Estimated by a model fitted to DFT

[ML-predicted HSE06] corundum (Al2O3), defect pair of interstitial oxygen and substitutional potassium on the aluminum site: binding energy (positive = bound) for K_Al× + O_i× ⇌ (K_Al-O_i)× = 1.89 eV
[estimated HSE06] cassiterite (SnO2), defect pair of lithium in an interstitial position and substitutional nitrogen on the oxygen site: binding energy (positive = bound) for neutral pair from neutral constituents = 1.06 eV
[ML-predicted HSE06] InGaZnO4 in P2/m, monoclinic, defect pair of potassium in an interstitial position and substitutional strontium on the indium site, ordered alloy phase: binding energy (positive = bound) for Fermi level at the valence band maximum = 0.01 eV
[ML-estimated HSE06] monoclinic HfO2 in P2_1/c, monoclinic, defect pair of nitrogen in an interstitial position and fluorine in an interstitial position: binding energy (positive = bound) for F_i′ + N_i•• ⇌ (F_i-N_i)• = 1.26 eV